A fitted model's guesses for possibly hypothetical materials.

Task: estimate the ML-DFT (r2SCAN) result for IrIn7 (space group P-421m).
Answer: compressional wave velocity 3.15 km s⁻¹